Estimates from a network trained on simulations (not simulated directly):

ML-r²SCAN gives a neutral vacancy on the indium sublattice (VIn) in In4Sn2Bi2As in No. 123 (In-rich regime) a formation energy of 0.3 eV.
ML-r²SCAN gives a neutral vacancy on the potassium sublattice (VK) in K2Cd(SeO4)2·2H2O in No. 2 (K-rich regime) a formation energy of 5.9 eV.
ML-r²SCAN predicts that a neutral vacancy on the oxygen sublattice (VO) in Cd4Nb2O9 in No. 158 (O-rich regime) has a formation energy of 3.9 eV.
ML-r²SCAN gives a neutral O vacancy in NaBa2AlO6 in Fm-3m (O-rich) a formation energy of 0.0 eV.
ML-r²SCAN predicts that a neutral vacancy on the barium sublattice (VBa) in BaSc4Te6 in No. 10 (Ba-rich regime) has a formation energy of 2.6 eV.
ML-r2SCAN+U gives a neutral vacancy on the oxygen sublattice (VO) in lead manganese tungstate in No. 225 (O-rich regime) a formation energy of 4.6 eV.
ML-r²SCAN predicts that a neutral vacancy on the antimony sublattice (VSb) in SbAsSeS2 in No. 4 (Sb-rich regime) has a formation energy of 2.0 eV.
ML-r²SCAN gives a neutral Hf vacancy in UHfSc4 in Pbam (Hf-rich) a formation energy of 2.3 eV.
ML-r²SCAN gives a neutral vacancy on the nitrogen sublattice (VN) in Sc4YN2 in No. 63 (N-rich regime) a formation energy of 4.5 eV.
ML-r2SCAN+rVV10 predicts that a neutral Te vacancy in Sr4SnTe5 in I4/mmm (Te-rich) has a formation energy of 3.5 eV.
ML-r²SCAN predicts that a neutral O vacancy in SrZn2(AsO4)2 in P21/c (O-rich) has a formation energy of 2.5 eV.
ML-r²SCAN predicts that a neutral Sr vacancy in Sr4MnO5 in I4/m (Sr-rich) has a formation energy of 4.8 eV.
ML-r2SCAN+rVV10 gives a neutral Si vacancy in Pd2SiS4 in P4/nmm (Si-rich) a formation energy of 4.7 eV.
ML-r2SCAN+rVV10 predicts that a neutral Se vacancy in Dy6InGaSe12 in Pnnm (Se-rich) has a formation energy of 2.0 eV.
ML-r²SCAN gives a neutral Sn vacancy in Ca2Ni2Sn in C2/c (Sn-rich) a formation energy of 2.8 eV.
ML-r2SCAN+U predicts that a neutral vacancy on the oxygen sublattice (VO) in SrGa2Co2Si3O12 in No. 142 (O-rich regime) has a formation energy of 5.7 eV.
ML-r²SCAN gives a neutral Sn vacancy in La3Ga5SnO14 in P321 (Sn-rich) a formation energy of 10.4 eV.
ML-r2SCAN+rVV10 gives a neutral vacancy on the boron sublattice (VB) in CsSi3BP4 in No. 11 (B-rich regime) a formation energy of 2.6 eV.
ML-r²SCAN gives a neutral vacancy on the sulfur sublattice (VS) in AgInGeS4 in No. 82 (S-rich regime) a formation energy of 1.9 eV.
ML-r²SCAN gives a neutral vacancy on the rhenium sublattice (VRe) in W5Re in No. 65 (Re-rich regime) a formation energy of 3.0 eV.
ML-r²SCAN gives a neutral vacancy on the oxygen sublattice (VO) in Na2PdO2 in No. 71 (O-rich regime) a formation energy of 3.3 eV.
ML-r²SCAN predicts that a neutral vacancy on the gold sublattice (VAu) in Ag4Au5 in No. 139 (Au-rich regime) has a formation energy of 0.6 eV.
ML-r²SCAN predicts that a neutral vacancy on the oxygen sublattice (VO) in SnGe2O6 in No. 72 (O-rich regime) has a formation energy of 3.0 eV.
ML-r²SCAN gives a neutral vacancy on the nitrogen sublattice (VN) in MnCo5N2 in No. 65 (N-rich regime) a formation energy of 0.3 eV.